Estimated by a model fitted to DFT

| crystal | symmetry | case | functional | remark | result |
|---|---|---|---|---|---|
| Si2N2O | Cmc21 | Te on N's site next to interstitial Cl | ML-predicted hybrid DFT (HSE06) | shallow levels aren't counted | (+/0) defect level above the top of the valence band 1.89 eV |
| wurtzite GaN | - | Mn–K complex (Mn_{i}–K_{i}) | estimated hybrid DFT (HSE06) | shallow levels aren't counted | donor ionization energy (+/0) 0.01 eV |
| AlN | P63mc | Mn migration by the interstitial mechanism, wurtzite, charge +2 | ML-predicted hybrid DFT (HSE06) | - | migration barrier 1.97 eV |
| 4H-SiC | - | Na–Br complex (NaC–BrSi) | ML-predicted hybrid DFT (HSE06) | shallow levels aren't counted | (+/0) defect level above the top of the valence band 1.55 eV |
| α-Al2O3 | R-3c | In on Al's site next to interstitial Cu | surrogate hybrid DFT (HSE06) | - | binding energy of the complex (positive if bound) for Fermi level at the valence band maximum -0.12 eV |
| α-quartz SiO2 | - | Cu–Cu complex (Cu_{i}–Cu_{Si}) | estimated hybrid DFT (HSE06) | - | binding energy of the complex (positive if bound) for Cu_{Si}^{3-} + Cu_{i}^{-} ⇌ (Cu_{Si}-Cu_{i})^{4-} 0 eV |
| molybdenite (MoS2) | No. 194 | Fe–Ta complex (Fe_{i}–Ta_{Mo}) | ML-hybrid DFT (HSE06) | - | binding energy of the complex (positive if bound) for Fermi level at the conduction band minimum 0.36 eV |
| beta-Si3N4 | - | Sn–P complex (SnSi–PSi) | estimated hybrid DFT (HSE06) | shallow levels aren't counted | (+/-) defect level above the top of the valence band 3.58 eV |